Surrogate-model predictions for real and hypothetical materials:

an ML model of the study of adsorption in HSE06+D4 (starting from r²SCAN's structures) gives a (11-20)-oriented surface of intermetallic La3Mg25Ga6Pd8 [No. 156] an adsorption energy of N by HSE06+D4 of -1.44 eV. an ML model of the study of adsorption in HSE06 (starting from r²SCAN's structures) predicts that a (011)-oriented surface of intermetallic Ir2Au3 [No. 59] has an adsorption energy of H by HSE06 of -0.61 eV. an ML model of the study of adsorption in HSE06 (starting from r²SCAN's structures) predicts that a (102)-oriented surface of ordered Hf1.5Ti0.5N [No. 6] has an adsorption energy of H by HSE06 of -1.52 eV. ML-BEEF-vdW, on RPBE's structures gives a (105)-oriented surface of intermetallic Zr2TiRu3 [No. 123] an adsorption energy of O by BEEF-vdW of -2.15 eV. ML-DFT (r2SCAN) predicts that a (101)-oriented surface of intermetallic MgGa2 [No. 123] has an adsorption energy of OH by r2SCAN of -1.21 eV. ML-RPBE gives a (0001)-oriented surface of SmTa4Te8 (samarium tantalum telluride) [No. 194] an adsorption energy of C by RPBE of 3.58 eV. ML-DFT (r2SCAN) predicts that a (031)-oriented surface of LaPd5P2 (lanthanum palladium phosphide) [No. 71] has an adsorption energy of S by r2SCAN of -1.80 eV. an ML model of the study of adsorption in HSE06 (starting from r²SCAN's structures) predicts that a (001)-oriented surface of Lu2Sc4B5 (lutetium scandium boride) [No. 15] has an adsorption energy of S by HSE06 of -3.67 eV. ML-DFT (r2SCAN) predicts that the (110) surface of Cr2MnAl [Fm-3m] has an adsorption energy of HCOO by r2SCAN of -2.62 eV. ML-RPBE gives a (10-11)-oriented surface of GdCuO3 (gadolinium copper oxide) [No. 167] an adsorption energy of H by RPBE of -1.93 eV. ML-RPBE predicts that a (041)-oriented surface of intermetallic LaCoNb2 [No. 63] has an adsorption energy of CO by RPBE of -2.42 eV. ML-RPBE predicts that a (0001)-oriented surface of Ca9Si12Ag2Ge9 [No. 164] has an adsorption energy of N by RPBE of 0.30 eV. ML-DFT (r2SCAN) predicts that a (001)-oriented surface of CaY2Se4 (calcium yttrium selenide) [No. 62] has an adsorption energy of H by r2SCAN of 1.14 eV. ML-DFT (r2SCAN) gives a (110)-oriented surface of ordered Zr0.75Ti0.25 [No. 44] an adsorption energy of F by r2SCAN of -2.86 eV. an ML model of the study of adsorption in HSE06 (starting from r²SCAN's structures) predicts that a (210)-oriented surface of BaAu3Si2 (barium gold silicide) [No. 62] has an adsorption energy of H by HSE06 of -0.38 eV. ML-RPBE gives a (131)-oriented surface of HfRhB3 (hafnium rhodium boride) [No. 63] an adsorption energy of C by RPBE of 2.13 eV. ML-RPBE predicts that a (114)-oriented surface of Mn6V5Se2S8 [No. 139] has an adsorption energy of H by RPBE of -0.05 eV. an ML model of the study of adsorption in HSE06 (starting from r²SCAN's structures) gives a (0001)-oriented surface of CuMgZr2O6 (copper magnesium zirconium oxide) [No. 148] an adsorption energy of F by HSE06 of 1.50 eV. ML-RPBE predicts that a (010)-oriented surface of Ta3NbAs3Se [No. 63] has an adsorption energy of O by RPBE of 0.22 eV. ML-RPBE predicts that a (110)-oriented surface of intermetallic Ba2PdZn [No. 225] has an adsorption energy of N by RPBE of -0.07 eV. ML-RPBE predicts that the (102) surface of Ti8Ni3Ag [P4/mmm] has an adsorption energy of CO by RPBE of -2.99 eV. an ML model of the study of adsorption in HSE06 (starting from r²SCAN's structures) predicts that a (001)-oriented surface of intermetallic Zr2CuBi3 [No. 115] has an adsorption energy of H by HSE06 of -0.35 eV. ML-RPBE predicts that the (121) surface of BeNbGa6BMo3 [Imma] has an adsorption energy of H by RPBE of -0.45 eV. ML-DFT (r2SCAN) gives the (0001) surface of Y3Al4Si6 [P-3m1] an adsorption energy of H by r2SCAN of -0.38 eV.